Properties predicted by machine learning for real and hypothetical materials (not calculations).

Crystal; Symmetry; Functional; Result
La2Ni2Zn; Cmmm; ML-DFT-r2SCAN; product of resistivity and electron mean free path along the most favourable axis 11.7 ×10⁻¹⁶ Ω m²
SeSn; Fm-3m; ML-DFT-r2SCAN; opaque-surface solar absorptance α_sol 40.2 %